Surrogate-model predictions

{"compound": "alpha-Al2O3", "system": "vacancy–beryllium complex (V_Al–Be_Al)", "method": "ML-predicted hybrid DFT (HSE06)", "remark": "shallow levels aren't counted", "(−1/0) acceptor level below the conduction band [eV]": 6.63}
{"compound": "Si", "system": "nickel–tantalum complex (Ni_i–Ta_Si)", "method": "ML-estimated hybrid DFT (HSE06)", "remark": "shallow levels aren't counted", "(0/+1) donor level below the conduction band [eV]": 0.15}
{"compound": "monoclinic Ga2O3", "system": "sulfur–phosphorus complex (S_O–P_O)", "method": "ML-estimated hybrid DFT (HSE06)", "remark": "shallow levels aren't counted", "(+3/+5) transition level below the conduction band [eV]": 2.97}
{"compound": "m-O2Zr", "system": "oxygen–lutetium complex (O_i–Lu_Zr)", "method": "ML-estimated hybrid DFT (HSE06)", "remark": "shallow levels aren't counted", "(−1/+1) transition level below the conduction band [eV]": 3.98}
{"compound": "HfO4Zr", "space_group": "Pc, No. 7", "system": "phosphorus–copper complex (P_Zr–Cu_Zr), an ordered alloy", "method": "estimated hybrid DFT (HSE06)", "remark": "shallow levels aren't counted", "(−4/−2) transition level below the conduction band [eV]": 0.84}
{"compound": "β-Si3N4", "space_group": "P63/m", "system": "Si on N's site next to interstitial K", "method": "ML-hybrid DFT (HSE06)", "remark": "shallow levels aren't counted", "(−2/0) transition level below the conduction band [eV]": 0.65}
{"compound": "C", "space_group": "Fd-3m, No. 227", "system": "oxygen–sulfur complex (O_i–S_C)", "method": "ML-estimated hybrid DFT (HSE06)", "remark": "shallow levels aren't counted", "(0/+2) transition level below the conduction band [eV]": 4.24}
{"compound": "c-In2O3", "system": "gallium–arsenic complex (Ga_In–As_In)", "method": "ML-hybrid DFT (HSE06)", "remark": "shallow levels aren't counted", "(0/+2) transition level below the conduction band [eV]": 0.27}
{"compound": "GaN", "system": "manganese–germanium complex (Mn_Ga–Ge_Ga)", "method": "ML-hybrid DFT (HSE06)", "remark": "shallow levels aren't counted", "(0/+1) donor level below the conduction band [eV]": 2.03}
{"compound": "BN", "space_group": "F-43m", "system": "Li on B's site next to Zn on B's site", "method": "ML-hybrid DFT (HSE06)", "remark": "shallow levels aren't counted", "(−3/−2) triple acceptor level below the conduction band [eV]": 2.66}
{"compound": "MgO", "system": "copper–scandium complex (Cu_i–Sc_Mg)", "method": "ML-hybrid DFT (HSE06)", "remark": "shallow levels aren't counted", "(+2/+3) triple donor level below the conduction band [eV]": 4.62}
{"compound": "monoclinic HfO2", "system": "tantalum–phosphorus complex (Ta_Hf–P_O)", "method": "estimated hybrid DFT (HSE06)", "remark": "shallow levels aren't counted", "(+4/+6) transition level below the conduction band [eV]": 4.03}